Estimates for ideal, clean interfaces

compound  theory  remark  work of separation [J/m²]
Sr(111) bonded to Ni2B(112)  surrogate r²SCAN+rVV10  this method has passed no lab check, and failed one on pairs that react  2.64
rhombohedral Bi4Se3(0001)/tetragonal BaO2(001) interface  surrogate r²SCAN+rVV10  this method failed a lab check: work of separation  0.39
I41/amd MoB(001) on Pm-3m VIr3(100)  surrogate r²SCAN+rVV10  -  6.15
cubic Ba2MgWO6(100)/tetragonal Ga2AsP(001) [zincblende (100)] interface  surrogate r²SCAN+rVV10  -  1.56
cubic SrHg(110)/orthorhombic AuSn4(001) interface  surrogate r²SCAN+rVV10  -  1.57
cubic Ti2C(111)/cubic LaPd3(111) interface  surrogate r²SCAN+rVV10  -  3.85
hexagonal RhTe(10-10)/cubic YPd3(111) interface  surrogate r²SCAN+rVV10  -  1.74
trigonal La2O3(01-11)/rhombohedral RbDyS2(11-20) interface  surrogate r²SCAN+rVV10  -  1.06
orthorhombic LaInO3(100)/tetragonal AgInS2(110) interface  surrogate r²SCAN+rVV10  -  1.1
Ni(001) bonded to Ta-terminated Ta2N(10−11)  surrogate r²SCAN+rVV10  this method has passed no lab check, and failed one on pairs that react  5.17
rhombohedral MoB2(10-14)/cubic HfRu(111) interface  surrogate r²SCAN+rVV10  -  4.14
cubic ScPd3(111)/trigonal Ba5Nb4O15(0001) interface  surrogate r²SCAN+rVV10  this method failed a lab check: work of separation  1.33
P4/mmm FePt(001) on Fm-3m Rb2Se(110)  surrogate r²SCAN+rVV10  this method failed a lab check: work of separation  1.08
P63/mcm Hf5Ge3(10-10) on Fm-3m NbN(100)  surrogate r²SCAN+rVV10  -  3.36
monoclinic CoGe(001)/orthorhombic W2C(111) interface  surrogate r²SCAN+rVV10  -  4.66
cubic TiIr3(100)/hexagonal Ru(10-10) interface  surrogate r²SCAN+rVV10  -  5.93
tetragonal In(110)/tetragonal GeO2(100) interface  surrogate r²SCAN+rVV10  this method failed a lab check: work of separation  0.45
cubic Fe(100)/orthorhombic BeO2H2(011) interface  surrogate r²SCAN+rVV10  this method failed a lab check: work of separation  0.43
rhombohedral PtCoO2(01-12)/orthorhombic SrH2(011) interface  surrogate r²SCAN+rVV10  this method failed a lab check: work of separation  1.84
Pm-3m YPt3(111) on R-3 CaPdF6(11-20)  surrogate r²SCAN+rVV10  this method failed a lab check: work of separation  2.73
P42/mnm TaO2(100) on P-6m2 WC(10-10)  surrogate r²SCAN+rVV10  -  2.14
tetragonal MnPt(110)/monoclinic Cu6Sn5(100) interface  surrogate r²SCAN+rVV10  -  2.48
rhombohedral LiPb(01-12)/hexagonal NbAu2(10-11) interface  surrogate r²SCAN+rVV10  -  1.98
P4/mmm FePt(001) on P-3m1 La2O3(0001)  surrogate r²SCAN+rVV10  this method failed a lab check: work of separation  1.54